formula, space group, theory, m_h* [mₑ]
orthorhombic CoGa2Ti3TeO14, Imm2, ML-r2SCAN+U+rVV10, 3.4